Surrogate-model predictions (not simulated directly).

ML-r2SCAN+U+rVV10 predicts that monoclinic Br7OTi3 in Cm has a hole effective mass mh* of 6.5 m₀.